Values estimated by a neural network for possibly hypothetical materials.

[ML-r2SCAN+U] CaCr6Mn3O37Ru6 (P1): me* = 7.4 m_e
[ML-r2SCAN+rVV10] FrI2Rb (R-3m): me* = 0.34 m_e
[ML-r2SCAN+rVV10] C14H16SiN2O6S (C2/c): me* = 7.0 m_e
[ML-r2SCAN+rVV10] C12H8CoO4 (C2/c): me* = 7.3 m_e
[ML-r2SCAN+rVV10] GaLiSe4Si (I-4): me* = 0.68 m_e
[ML-r2SCAN] Bi6O6PbS4Sr17 (C2/m): me* = 0.41 m_e
[ML-r2SCAN+rVV10] H38O2Si38 (P-4): me* = 1.42 m_e
[ML-r2SCAN] KLaNb4O12 (Amm2): me* = 0.66 m_e
[ML-r2SCAN+rVV10] AcBi2KLi2 (P-3m1): me* = 0.55 m_e
[ML-r2SCAN] C36H28CuN2O2 (P-1): me* = 12.4 m_e
[ML-r2SCAN+U] Cr2CuF14Sb2Zn (P-1): me* = 10.3 m_e
[ML-r2SCAN+rVV10] LaAu3(CeN)6·3H2O (P63/mcm): me* = 9.5 m_e
[ML-r2SCAN] BCaInO4 (Pnma): me* = 0.46 m_e
[ML-r2SCAN] SSe3SnSr3 (R3m): me* = 0.28 m_e
[ML-r2SCAN] MgO14P2STa2 (Pmn21): me* = 2.67 m_e
[ML-r2SCAN+rVV10] In2PSbSe10Sr4 (P21/m): me* = 0.54 m_e
[ML-r2SCAN+rVV10] GdNaTe2 (R-3m): me* = 0.55 m_e
[ML-r2SCAN] AlGeH4NO4 (Cc): me* = 0.47 m_e
[ML-r2SCAN+U] CaCo3O8Pb (C2/m): me* = 3.8 m_e
[ML-r2SCAN] B3Na3O9Sc2 (R-3c): me* = 1.21 m_e
[ML-r2SCAN] Ca6GeO8 (Pca21): me* = 0.52 m_e
[ML-r2SCAN+rVV10, without spin-orbit coupling, over all directions] Ca2MgHgS4 (I-42m): me* = 0.35 m_e
[ML-r2SCAN] O4SeZn (I-4): me* = 0.57 m_e
[ML-r2SCAN+U] CaCo4Sb2O12 (I4/m): me* = 2.56 m_e